Estimates for ideal, clean interfaces

Crystal & Method & Remark & Interfacial work of separation [J m⁻²] \\
\hline
film of cubic LaCd(100) on anosovite-type Ta$_{3}$N$_{5}$(001) & ML-estimated r²SCAN+rVV10 & this method failed a lab check: work of separation & 2.85 \\
film of orthorhombic Si$_{2}$CN$_{4}$(100) on tetragonal CdSnAs$_{2}$(110) & ML-estimated r²SCAN+rVV10 & - & 0.8 \\
Pm-3n V3Si(111) on Fm-3m Ir2P(111) & ML-estimated r²SCAN+rVV10 & - & 5.54 \\
C2/m AlWO4(20-1) on I-42d CuAlSe2(101) & ML-estimated r²SCAN+rVV10 & - & 1.13 \\
film of MgCu2-type YPt$_{2}$(111) on cubic RuAl(111) & ML-estimated r²SCAN+rVV10 & - & 3.96 \\
film of orthorhombic Pd$_{3}$Te$_{2}$(010) on cubic GaAs(110) & ML-estimated r²SCAN+rVV10 & this method failed a lab check: work of separation & 1.16 \\
Tl(0001)/TaN(001) (rock salt type) & ML-estimated r²SCAN+rVV10 & this method has passed no lab check, and failed one on pairs that react & 1.15 \\
Pnma ZrPtGe(001) on Cmcm TiSi2(021) & ML-estimated r²SCAN+rVV10 & - & 3.07 \\
P63/mmc Nd(0001) on I-42d AgAlS2(110) & ML-estimated r²SCAN+rVV10 & this method failed a lab check: work of separation & 1.83 \\
P63/mmc AlTi4N3(0001) on I4/mmm Bi2O2Te(112) & ML-estimated r²SCAN+rVV10 & this method failed a lab check: work of separation & 4.32 \\
film of cubic GaAs(100) on tetragonal SrHCl(001) & ML-estimated r²SCAN+rVV10 & - & 0.51 \\
film of body-centered cubic W(110) on body-centered cubic Li(110) & ML-estimated r²SCAN+rVV10 & - & 2.36 \\
film of hexagonal BeO(10$\bar{1}$0) on tetragonal SrMoO$_{4}$(001) & ML-estimated r²SCAN+rVV10 & - & 0.68 \\
film of hexagonal NbSe$_{2}$(0001) on hexagonal Zn(0001) & ML-estimated r²SCAN+rVV10 & - & 0.81 \\
W(110)/Zr-terminated orthorhombic perovskite-structured CaZrO$_{3}$(010) & ML-estimated r²SCAN+rVV10 & this method failed a lab check: a work of adhesion's change between two substrates & 1.98 \\
Fd-3m Ge(110) on P4/nmm LaCuOSe(100) & ML-estimated r²SCAN+rVV10 & - & 0.98 \\
film of cubic NiAl(110) on cubic Cu$_{3}$NbS$_{4}$(110) & ML-estimated r²SCAN+rVV10 & this method failed a lab check: work of separation & 1.07 \\
film of TiSi$_{2}$(010) [Cmcm] on hexagonal Nb$_{3}$S$_{4}$(10$\bar{1}$0) & ML-estimated r²SCAN+rVV10 & - & 2 \\
film of cubic YZn(111) on rhombohedral Sb$_{2}$Te$_{3}$(0001) & ML-estimated r²SCAN+rVV10 & this method failed a lab check: work of separation & 2.61 \\
film of cubic V$_{3}$Sn(111) on tetragonal YPO$_{4}$(100) & ML-estimated r²SCAN+rVV10 & this method failed a lab check: work of separation & 1.32 \\
Fm-3m PtSn2(110) on F-43m TbNiSb(110) & ML-estimated r²SCAN+rVV10 & this method failed a lab check: work of separation & 1.92 \\
film of 3C-Ag(100) on cubic FeRh(100) & ML-estimated r²SCAN+rVV10 & - & 3.47 \\
P63/mmc Cr2AlC(0001) on Pm-3m AuZn(111) & ML-estimated r²SCAN+rVV10 & - & 3.45 \\
I4mm BaSrTi2O6(110) [perovskite (100)] on I-42m Ag2ZnSnS4(001) & ML-estimated r²SCAN+rVV10 & - & 0.81 \\
film of monoclinic Co$_{2}$Al$_{9}$(101) on γ-Ni(111) & ML-estimated r²SCAN+rVV10 & - & 3.93 \\
Cu$_{3}$Au(111)/Al-terminated 211 MAX-structured Ta$_{2}$AlC(0001) & ML-estimated r²SCAN+rVV10 & this method has passed no lab check, and failed one on pairs that react & 3.26 \\
CuAu(101) on La2SiO5(−101) (X1 oxyorthosilicate structure) & ML-estimated r²SCAN+rVV10 & this method failed a lab check: a work of adhesion's change between two substrates & 0.93 \\
Im-3m V(100) on Pmmn TaNi3(010) & ML-estimated r²SCAN+rVV10 & - & 4.89 \\
film of pyroxene-type BiGaO$_{3}$(001) on rhombohedral NaNO$_{3}$(10$\bar{1}$1) & ML-estimated r²SCAN+rVV10 & - & 0.52 \\
film of cubic SrHg(110) on NaCl-type NdN(100) & ML-estimated r²SCAN+rVV10 & this method failed a lab check: work of separation & 0.93 \\
film of tetragonal NbTe$_{4}$(100) on body-centered cubic W(100) & ML-estimated r²SCAN+rVV10 & - & 2.68 \\
film of tetragonal ZnF$_{2}$(100) on cubic Mg$_{2}$Si(111) & ML-estimated r²SCAN+rVV10 & - & 0.96 \\